Surrogate-model predictions

With ML-predicted r2SCAN+rVV10, we obtain for the calcium molybdate (001) (scheelite structure)–yttrium(0001) interface (remark: this method failed a lab check: a work of adhesion's change between two substrates) an ideal work of separation (W_sep) of 2.61 J/m2.

With ML-predicted r2SCAN+rVV10, we obtain for a Fm-3m lithium iodide (110)/R-3 zinc metagermanate (0001) junction a separation work of 0.69 J/m2.

Calculations on a P-421c Pd4Se(100)/Fm-3m aluminum(110) junction with ML-predicted r2SCAN+rVV10 yield a separation work of 4.5 J/m2.

Calculations on a P63/mmc chromium aluminum carbide (10-10)/I4/mmm VNi3(101) junction with ML-predicted r2SCAN+rVV10 yield a separation work of 3.88 J/m2.

Calculations on a P4/mbm Hf3Ge2(111)/I41/amd yttrium disilicide (001) junction with ML-predicted r2SCAN+rVV10 yield a separation work of 2.94 J/m2.

Calculations on Pm-3m NdHg(110) on Fm-3m ZrC(100) with ML-predicted r2SCAN+rVV10 yield a separation work of 1.88 J/m2.

With ML-predicted r2SCAN+rVV10, we obtain for Pnma SrGd2O4(001) on I23 Bi12GeO20(100) a separation work of 1.26 J/m2.

Calculations on the platinum silicide (210) (MnP structure)–Al3Sc(111) interface with ML-predicted r2SCAN+rVV10 (remark: this method has passed no lab check, and failed one on pairs that react) yield an ideal work of separation (W_sep) of 2.47 J/m2.